Values estimated by a neural network for possibly hypothetical materials.

PdO2 in Fm-3m by ML-r²SCAN + SOC -> r²SCAN bandgap including SOC 1.31 eV
Bi2SrSiO6 in P21/c by ML-r²SCAN + SOC -> r²SCAN bandgap including SOC 2.95 eV
AlBH18C22Cl4O4 in R3m by ML-r²SCAN + SOC -> r²SCAN bandgap including SOC 3.11 eV
Ga7AlSb8 in F-43m by ML-r²SCAN + SOC -> r²SCAN bandgap including SOC 0.39 eV
Cs3Na5Li5Tl3O8 in P21/c by ML-r²SCAN + SOC -> r²SCAN bandgap including SOC 2.10 eV
C15H9ClO in P21 by ML-r²SCAN + SOC -> r²SCAN bandgap including SOC 2.27 eV
La2AgInTe5 in Cmc21 by ML-r²SCAN + SOC -> r²SCAN bandgap including SOC 0.60 eV
Rb4TiO4 in P-1 by ML-r²SCAN + SOC -> r²SCAN bandgap including SOC 3.51 eV
Li2CuRhF6 in P21/c by ML-r²SCAN + SOC -> r²SCAN bandgap including SOC 0.82 eV
Rb4EuI6 in R-3c by ML-r²SCAN + SOC -> r²SCAN bandgap including SOC 1.36 eV
AgGeSI in P212121 by ML-r²SCAN + SOC -> r²SCAN bandgap including SOC 1.87 eV
CsK7Rb24Br32 in Pm-3m by ML-r²SCAN + SOC -> r²SCAN bandgap including SOC 4.59 eV
CsLu2CuS4 in Cmcm by ML-r²SCAN + SOC -> r²SCAN bandgap including SOC 1.20 eV
ordered GaSb0.5As0.5 in Pna21 by ML-r²SCAN + SOC -> r²SCAN bandgap including SOC 0.49 eV
Cs2Ra(NO3)2Cl2 in I41/amd by ML-r²SCAN + SOC -> r²SCAN bandgap including SOC 3.73 eV
Ba2SeO5 in I4mm by ML-r²SCAN + SOC -> r²SCAN bandgap including SOC 2.70 eV
Pb2SnCl6 in R-3 by ML-r²SCAN + SOC -> r²SCAN bandgap including SOC 2.53 eV
Rb2Ag2SiS4 in C2/c by ML-r²SCAN + SOC -> r²SCAN bandgap including SOC 2.59 eV
rubidium hexafluoroscandate in P21/c by ML-r²SCAN + SOC -> r²SCAN bandgap including SOC 7.43 eV
TlCrBr4 in P2/c by ML-r²SCAN + SOC -> r²SCAN bandgap including SOC 1.44 eV
Cs2In2As3 in C2/m by ML-r²SCAN + SOC -> r²SCAN bandgap including SOC 0.47 eV
indium metaphosphate in P-1 by ML-r²SCAN + SOC -> r²SCAN bandgap including SOC 5.45 eV
C11H10ClN3O in P-1 by ML-r²SCAN + SOC -> r²SCAN bandgap including SOC 3.25 eV
CsScGeSe3 in P21/m by ML-r²SCAN + SOC -> r²SCAN bandgap including SOC 1.11 eV
LiCa3AuO6 in R-3c by ML-r²SCAN + SOC -> r²SCAN bandgap including SOC 2.54 eV
C10F9BrN4S in P-1 by ML-r²SCAN + SOC -> r²SCAN bandgap including SOC 2.17 eV
TlH5 in P2/m by ML-r²SCAN + SOC -> r²SCAN bandgap including SOC 2.60 eV
K2CeCu2S4 in C2/m by ML-r²SCAN + SOC -> r²SCAN bandgap including SOC 0.29 eV
K3LiIrPb3F14 in C2/c by ML-r²SCAN + SOC -> r²SCAN bandgap including SOC 0.73 eV
KCa4Sb3O in P41 by ML-r²SCAN + SOC -> r²SCAN bandgap including SOC 1.15 eV
CaAs2S6 in C2/c by ML-r²SCAN + SOC -> r²SCAN bandgap including SOC 1.81 eV
Rb3HTe2Se8 in C2/m by ML-r²SCAN + SOC -> r²SCAN bandgap including SOC 1.14 eV